Estimates, from a fitted model

RT ML-estimated hardness of Ti1.08Nb0.81Fe0.09Cr4.02: 7.1 GPa